ML estimates for possibly hypothetical materials.

Calculations on a-ZnO-SnO2-In2O3-Ga2O3 (molar ratio 58.3:27.4:7.4:6.9) with ML-r²SCAN (remark: a learned potential made the glass) yield a static dielectric constant of 14.2.
Calculations on a-Ta2O5-GeO2 (molar ratio 68.1:31.9) with ML-r²SCAN (remark: a learned potential made the glass) yield a static dielectric constant of 15.9.
Calculations on a-Ta2O5-Al2O3-SiO2 (molar ratio 39:23.6:37.4) with ML-r²SCAN (remark: a learned potential made the glass) yield a static dielectric constant of 9.9.
With ML-r²SCAN, we obtain for a-ZrO2-Li2O (molar ratio 71:29) (remark: a learned potential made the glass) a static dielectric constant of 18.6.